Machine-learning estimates, not calculations

Compound & Space group & System & Method & Migration barrier [eV] \\
\hline
tetragonal zirconium oxide & - & S diffusing interstitially, charge state 0 & surrogate r2SCAN & 0.91 \\
tetragonal stannous oxide & - & As diffusing interstitially, charge state -1 & ML-r2SCAN & 0.87 \\
GeO2 & P42/mnm & Pd migration by the interstitial mechanism, rutile, charge 0 & ML-estimated HSE06 & 0.39 \\
corundum aluminium oxide & - & Mo diffusing interstitially, charge state +6 & estimated r2SCAN & 4.9 \\
Y3Al5O12 & Ia-3d & Cr migration by the interstitial mechanism, garnet, charge +2 & ML-estimated HSE06 & 0.95 \\
bixbyite yttrium(III) oxide & - & vanadium diffusing interstitially, charge state +3 & ML-predicted r2SCAN & 1.87 \\
zinc-blende ZnTe & - & H diffusing interstitially, charge state -1 & ML-estimated r2SCAN & 0.85 \\
4H-silicon carbide & - & migration of the Mo_Si–V_Si pair, charge state 0 & surrogate HSE06 & 5.64 \\
wurtzite gallium(III) nitride & - & Ag diffusing interstitially, charge state +1 & ML-estimated r2SCAN & 0.78 \\
diamond-cubic carbon & - & migration of the As_C–V_C pair, charge state +1 & ML-estimated HSE06 & 9.34 \\
diamond-cubic germanium & - & Br diffusing interstitially, charge state +3 & surrogate HSE06 & 1.89 \\
wurtzite beryllia & - & Ge diffusing interstitially, charge state +4 & ML-predicted r2SCAN & 2.93 \\
orthorhombic disilicon dinitride oxide & - & Zr diffusing interstitially, charge state 0 & ML-estimated HSE06 & 0.98 \\
diamond-cubic silicon & - & Zr diffusing interstitially, charge state 0 & ML-estimated r2SCAN & 2.18 \\
zinc-blende cadmium telluride & - & migration of the Ge_Cd–V_Cd pair, charge state 0 & ML-predicted r2SCAN & 1.86 \\
zinc-blende indium(III) phosphide & - & Al diffusing interstitially, charge state +3 & surrogate r2SCAN & 1.43 \\
zinc-blende ZnS & - & migration of the Ge_Zn–V_Zn pair, charge state 0 & ML-r2SCAN & 1.82 \\
bixbyite indium sesquioxide & - & migration of the Ni_In–V_In pair, charge state -2 & ML-estimated r2SCAN & 2.15 \\
ordered crystalline IGZO & - & Ti diffusing interstitially, charge state +2 & ML-estimated r2SCAN & 1.08 \\
zinc-blende gallium(III) phosphide & - & Ca diffusing interstitially, charge state +2 & ML-estimated HSE06 & 1.42 \\
rhombohedral lithium tantalate & - & Mn diffusing interstitially, charge state +2 & ML-estimated r2SCAN & 1.37 \\
β-silicon nitride & - & Ti diffusing interstitially, charge state +1 & ML-estimated HSE06 & 0.95 \\
β-gallia & - & migration of the Te_O–V_O pair, charge state +2 & estimated r2SCAN & 3.06 \\
cuprite dicopper oxide & - & Co diffusing interstitially, charge state +1 & surrogate r2SCAN & 0.64 \\
zinc-blende ZnSe & - & migration of the C_Se–V_Se pair, charge state -2 & ML-predicted r2SCAN & 2.34 \\
BN & P63/mmc & Cr migration by the interstitial mechanism, hexagonal, charge +3 & ML-estimated r2SCAN & 0.88 \\
rhombohedral lanthanum aluminum oxide & - & Ta diffusing interstitially, charge state +1 & ML-predicted r2SCAN & 2.23 \\
bulk 2H-tungsten disulphide & - & P diffusing interstitially, charge state +1 & ML-r2SCAN & 0.96 \\
zircon-type ZrSiO₄ & - & Hf diffusing interstitially, charge state +4 & estimated r2SCAN & 1.13 \\
fluorite-type cobalt disilicide & - & migration of the Se_Co–V_Co pair & ML-estimated r2SCAN & 3.19 \\
YF3 & Pnma & Te migration by the vacancy mechanism, orthorhombic, on F's site, paired with a vacancy of F, charge 0 & ML-predicted HSE06 & 1.81 \\
CaF2 & Fm-3m & Zr migration by the interstitial mechanism, fluorite-type, charge +4 & ML-r2SCAN & 2.92 \\